# Predictions of a model fitted to DFT for known or invented materials (not calculations)

formula; symmetry; theory; elastic constant (C66) [GPa]
Hg3MgSe4; Fmm2; ML-r2SCAN+rVV10; 10.8